Crystal	Space group	Method	Static ε_r
tetragonal CoMg4Se5	No. 82	ML-r2SCAN+rVV10, with HSE06's ε∞	6.8
trigonal ScY2Rb3Se2S4	No. 164	ML-r²SCAN	12.0
Pr2Y2Hf3Ti3O18	Pnma	ML-r2SCAN and r2SCAN+rVV10	34.0
BaTi2O5	Pnma	ML-r2SCANh	18.4
trigonal TaGa3Sr3Ge2O14	No. 150	ML-r²SCAN	14.4
NaNO3	R-3	ML-r2SCAN and r2SCAN+rVV10	4.74
rhombohedral Sn3BaCs4Se9	No. 146	ML-r2SCAN and r2SCAN+rVV10	8.9
hexagonal TlBa3Cl3F6	No. 176	ML-r²SCAN	10.1
rhombohedral Mo2Sr3O9	No. 167	ML-HSE06	19.2
rhombohedral MgSiN2	No. 166	ML-r2SCAN+rVV10	16.6
Bi2Sc4O9	Pbam	ML-PBEsol+U	18.0
hexagonal WN2	No. 187	ML-r²SCAN	15.1